Calculated results with some random noise added

| formula | space group | system | functional | remark | result |
|---|---|---|---|---|---|
| zinc-blende CdTe | F-43m, cubic | tellurium divacancy (V_{Te}–V_{Te}) | approximate HSE06 | - | binding energy (positive if they attract) (Fermi level at the valence band's top) -1.22 eV |
| zinc-blende SiGe | F-43m | Sb on Si's site next to Sb on Si's site, an ordered alloy | approximate HSE06 | - | binding energy (positive if they attract) (between neutral defects) -0.67 eV |
| ordered Hf0.5Zr0.5O2 | Pc, monoclinic | Y–H defect pair (Y_{Hf}–H_{i}), alloy with ordered site occupancy | approximate HSE06 | - | transition level below conduction band (+1/0) 5.33 eV |
| InP | F-43m, cubic | S_{i} diffusion, zinc-blende, neutral | approximate r2SCAN | - | migration barrier (in all three dimensions) 0.79 eV |
| Sc2O3 | Ia-3, cubic | As_{i} diffusion, bixbyite, +5 charge state | approximate r2SCAN | r2SCAN's barrier changed by -0.57 eV from the smaller supercell to the larger, so it may not be converged in the cell's size | migration barrier (in all three dimensions) 1.88 eV |
| wurtzite GaN | P63mc, hexagonal | B–Sc defect pair (B_{Ga}–Sc_{Ga}) | approximate HSE06 | - | binding energy (positive if they attract) (B_Ga(0) + Sc_Ga(0) → B_Ga–Sc_Ga(0)) -0.16 eV |
| diamond-cubic Ge | - | F–F defect pair (F_{i}–F_{i}) | approximate HSE06 | - | binding energy (positive if they attract) (between neutral defects) 0.57 eV |
| HfSiO4 | I41/amd | Y on Hf's site next to a vacancy of O | approximate HSE06 | - | binding energy (positive if they attract) (Fermi level at mid-gap) 0.54 eV |
| 4H-SiC | P63mc | Cl on C's site next to a vacancy of C | approximate HSE06 | Cl_C–v_C(-1) has rearranged away from the named sites | binding energy (positive if they attract) (Fermi level at the conduction band's bottom) 1.88 eV |
| ZrO2 | P21/c, monoclinic | W_{i} diffusion, monoclinic, +2 charge state | approximate r2SCAN | - | migration barrier (along [1 0 1]) 3.09 eV |
| Cu | Fm-3m, cubic | diffusion of Cu-site Re via Cu vacancies, fcc | approximate r2SCAN | The lowest form has the vacancy as far from the guest as the definition allows, so they may repel, and be kept together only by the definition | migration barrier (in all three dimensions) 1.69 eV |
| baddeleyite-type HfO2 | - | Sr replacing Hf (Sr_{Hf}) | approximate HSE06 | the host may rearrange around Sr_Hf(+2); the host may rearrange around Sr_Hf(+1) | transition level above valence band (+2/+1) 0.58 eV |
| diamond cubic Si | - | B–Pt defect pair (B_{Si}–Pt_{Si}) | approximate HSE06 | - | binding energy (positive if they attract) (B_Si(-1) + Pt_Si(+2) → B_Si–Pt_Si(+1)) 0.97 eV |
| hexagonal BN | - | B–B defect pair (B_{N}–B_{N}) | approximate HSE06 | - | binding energy (positive if they attract) (B_N(-1) + B_N(-1) → B_N–B_N(-2)) 1.27 eV |
| Si2N2O | Cmc21 | Al on Si's site next to interstitial H | approximate HSE06 | - | binding energy (positive if they attract) (between neutral defects) 4.92 eV |
| InGaZnO4 | P2/m | W on In's site next to interstitial F, an ordered alloy | approximate HSE06 | - | transition level above valence band (+2/+1) 2.75 eV |